Machine-learning estimates, not calculations

With surrogate r2SCAN+rVV10, we obtain for Hf<sub>2</sub>Te (100)/hexagonal C (0001) a work of separation of 0.57 J/m2.
With surrogate r2SCAN+rVV10, we obtain for PtSn (10-10)/Co<sub>2</sub>FeAl (100) a work of separation of 2.9 J/m2.